{"compound": "Sc5Se6", "space_group": "C2/m, No. 12", "method": "ML-r2SCAN, quasi-harmonic to first order", "mean linear thermal expansion coefficient at 300 K from r2SCAN [×10⁻⁶ K⁻¹]": 13}